Surrogate-model predictions

ML-r²SCAN+rVV10 run on I4/mmm In(001)/P2_1/m TiS3(10-1) (remark: this method failed a lab check: work of separation) finished: work of separation = 0.5 J m-2
ML-r²SCAN+rVV10 run on P3_121 IrGe4(10-11)/F-43m HfPdSn(100) (remark: this method failed a lab check: work of separation) finished: work of separation = 2.1 J m-2
ML-r²SCAN+rVV10 run on Pnma Co2Si(001)/C2/m Ga4GeO8(001) (remark: this method failed a lab check: work of separation) finished: work of separation = 2 J m-2
ML-r²SCAN+rVV10 run on P4_2/mnm IrO2(110)/P6_3/mmc Ta2AlC(0001) finished: work of separation = 5 J m-2
ML-r²SCAN+rVV10 run on Fd-3m MgCu2(110)/R-3c GaF3(10-14) (remark: this method failed a lab check: work of separation) finished: work of separation = 2.4 J m-2
ML-r²SCAN+rVV10 run on Cu(111) bonded to antifluorite-structured Na2O(111) (remark: this method failed a lab check: a work of adhesion's change between two substrates) finished: work of separation = 0.6 J m-2
ML-r²SCAN+rVV10 run on P6_3/mmc PdTe(10-11)/Fm-3m NaCl(100) (remark: this method failed a lab check: work of separation) finished: work of separation = 0.2 J m-2
ML-r²SCAN+rVV10 run on Imm2 Cu2GeTe3(121)/F-43m CdSe(110) (remark: this method failed a lab check: work of separation) finished: work of separation = 0.4 J m-2